# Approximate values from a learned model for possibly hypothetical materials

When a (1 1 0)-oriented As2 Ca2 Mg1 surface in Cmc2_1 (from the bulk band edges) is calculated with ML-HSE06, the E_vac − E_VBM is 3.80 eV. We ran ML-r2SCAN on a (1 0 0)-oriented Ho1 P1 Se4 surface in P-1 (from the bulk band edges) (remark: 4f levels left out) and found that its E_vac − E_VBM is 6.05 eV. We ran ML-r2SCAN on the (100) surface of AgAlCl7 in Pnma (from the bulk band edges) and found that its E_vac − E_VBM is 7.55 eV. We ran ML-r²SCAN+rVV10 on a (0 1 0)-oriented Ba2 Sb3 Zn2 surface in C2/m (from the bulk band edges) and found that its E_vac − E_VBM is 3.36 eV.